Surrogate-model predictions

Formula & Case & Theory & Remark & Result \\
\hline
beta-silicon carbide & pair made of substitutional P on the Si site and substitutional Zn on the Si site & ML-DFT-HSE06 & shallow levels aren't counted & transition level above valence band (0/-1) 0.71 eV \\
gallium nitride (GaN) & pair made of substitutional Fe on the Ga site and substitutional La on the Ga site & ML-DFT-HSE06 & shallow levels aren't counted & transition level above valence band (+1/0) 0.49 eV \\